Sr10Zn3Pd2Pt5 [Ibam, orthorhombic] was studied in ML-r2SCAN, where its shear modulus equals 19 GPa.
SiV2MoO6 [R3] was studied in ML-r²SCAN+U, where its shear modulus equals 93 GPa.
Within ML-r²SCAN+U, Te2Mo3WS12O6 [P-1, triclinic] is found to have a shear modulus of 12 GPa.
Within ML-r2SCAN, HfIrRhPd [Pmmm, orthorhombic] is found to have a shear modulus of 127 GPa.